Estimates for ideal, clean interfaces

[estimated r2SCAN+rVV10] P-3m1 HfS2(0001) on R3m KNO3(11-20): work of separation (WoS) = 0.24 J/m^2
[estimated r2SCAN+rVV10] CdO(100) (Fm-3m) on BaO(100) (Fm-3m): work of separation (WoS) = 0.93 J/m^2
[estimated r2SCAN+rVV10] TeO3(01-12) (R-3c) on GaF3(01-12) (R-3c): work of separation (WoS) = 2.28 J/m^2
[estimated r2SCAN+rVV10] PbTiO3(100) (P4mm) on BaCu2O2(001) (I4_1/amd): work of separation (WoS) = 2.54 J/m^2